Surrogate-model predictions

formula	space group	system	functional	result
rutile GeO2	-	interstitial Nb, q = +5	estimated HSE06	hopping barrier for long-range diffusion 1.57 eV
HfSiO4	I41/amd	Ni migration by the interstitial mechanism, zircon-type, charge +1	ML-r2SCAN	energy barrier for diffusion (excluding formation) 0.43 eV